These calculated values have been blurred a little, so none is exact

According to approximate HSE06, Al on Zr's site next to Y on Zr's site in HfZrO4 in Pc (an ordered alloy) (remark: the host may rearrange around Al_Zr–Y_Zr(+1)) has a location of ε(+1/0) above the valence band edge of 0.2 eV.
At the approximate HSE06 level, Sn on Hf's site next to interstitial N in monoclinic HfO2 shows a transition level above valence band (+2/+1) of 2.44 eV.
According to approximate HSE06, interstitial hydrogen beside hafnium on the aluminum site in wurtzite AlN in P63mc has a ε(+2/0) − E_V of 2.69 eV.
At the approximate HSE06 level, Te vacancy in zinc-blende CdTe in F-43m shows a thermodynamic +2/0 level above the valence band of 1.33 eV.
According to approximate HSE06, B at a Si site next to the N vacancy in Si2N2O in Cmc21 (remark: B_Si–v_N can rearrange into a lower defect) has a 0/-2 level relative to the VBM of 5.7 eV.
According to approximate HSE06, an O interstitial beside a S atom occupying an O site in α-quartz SiO2 has a transition level for +1/0 relative to the VBM of 2.24 eV.
At the approximate HSE06 level, Zr substituting for Sc adjacent to the N_O substitutional defect in cubic Sc2O3 in Ia-3 shows a +2/+1 ionization level above the VBM of 1.27 eV.
According to approximate HSE06, a complex of calcium on the yttrium site and a hydrogen atom at an interstitial site in C-type Y2O3 has an energy of the 0/-2 transition above the valence band top of 3.99 eV.
At the approximate HSE06 level, the Be_Ga-Hf_Ga pair in monoclinic Ga2O3 shows a thermodynamic +1/0 level above the valence band of 1.03 eV.
At the approximate HSE06 level, a nearest-neighbor pair of a V_Si vacancy and an antimony atom occupying a silicon site in diamond cubic Si in Fd-3m shows a location of ε(0/-1) above the valence band edge of 0.88 eV.
According to approximate HSE06, a vacancy of Ge next to a vacancy of Ge in diamond-cubic Ge in Fd-3m (remark: v_Ge–v_Ge(0) may not be converged) has a ε(0/-2) − E_V of 0.83 eV.
At the approximate HSE06 level, the P_Si-Si_N pair in β-Si3N4 in P63/m (remark: P_Si–Si_N(-1) can rearrange into a lower defect; P_Si–Si_N(-2) can rearrange into a lower defect; P_Si–Si_N can rearrange into a lower defect) shows a location of ε(-1/-2) above the valence band edge of 5.08 eV.
At the approximate HSE06 level, the nearest-neighbour configuration of Mg substituting for Al and a vacant Al site in alpha-Al2O3 (remark: Mg_Al–v_Al(0) can rearrange into a lower defect; Mg_Al–v_Al can rearrange into a lower defect) shows a thermodynamic charge transition level (0/-1) from the valence band of 1.96 eV.
According to approximate HSE06, Sc occupying one Zr site adjacent to Nb occupying one Zr site in monoclinic ZrO2 has an energy of the -1/-2 transition above the valence band top of 4.7 eV.
According to approximate HSE06, La vacancy in hexagonal La2O3 in P-3m1 (remark: the host may rearrange around v_La(0); the host may rearrange around v_La(-1)) has a (0/-1) level measured from the valence band maximum of 0.92 eV.
At the approximate HSE06 level, the V_In defect with Ga substituting for In as its nearest neighbour in bixbyite In2O3 in Ia-3 shows a E(-1/-3) − E_VBM of 2.45 eV.
According to approximate HSE06, substitutional germanium on the carbon sublattice paired with a vacancy on the carbon site in C in Fd-3m has a transition level for 0/-1 relative to the VBM of 1.52 eV.
At the approximate HSE06 level, a single O atom replacing S adjacent to the C-on-S substitution in molybdenite (MoS2) in P63/mmc (remark: C_S–O_S(-1) has its parts in two layers; at or just beyond a band edge in HSE06) shows a location of ε(-1/-2) above the valence band edge of 1.61 eV.
According to approximate HSE06, the nearest-neighbour configuration of the O-on-C substitution and interstitial N in 4H-SiC (remark: O_C–N_i(+1) can rearrange into a lower defect; O_C–N_i(0) can rearrange into a lower defect; O_C–N_i can rearrange into a lower defect) has a +1/0 thermodynamic level (from VBM) of 1.99 eV.
According to approximate HSE06, a single Mg atom replacing B directly beside the H_i defect in bulk hexagonal BN has a +1/0 level relative to the VBM of 0.71 eV.
According to approximate HSE06, Al on Ga's site next to a vacancy of In in InGaZnO4 in P2/m (an ordered alloy) (remark: Al_Ga–v_In(-2) can rearrange into a lower defect; Al_Ga–v_In can rearrange into a lower defect) has a -2/-3 level relative to the VBM of 1.43 eV.
At the approximate HSE06 level, the H interstitial adjacent to Cl on the O sublattice in Cu2O in Pn-3m shows a +2/+1 thermodynamic level (from VBM) of 0.07 eV.
At the approximate HSE06 level, N on O's site next to P on Ge's site in quartz-type GeO2 shows a transition level above valence band (+1/0) of 1.89 eV.
At the approximate HSE06 level, a vacant silicon site beside phosphorus replacing a silicon atom in hafnon, HfSiO4 (remark: P_Si–v_Si(-3) may not be converged; P_Si–v_Si can rearrange into a lower defect) shows a 0/-3 thermodynamic level (from VBM) of 3.04 eV.